tetragonal Al9B6Fe4Ge3Pd12Rh6 in P-4m2 was studied in ML-r²SCAN, where its estimated band gap equals 0.0 eV.
Within ML-r²SCAN, orthorhombic ruthenium germanide (Ru3Ge2) in Cmmm is found to have an estimated band gap of 0.0 eV.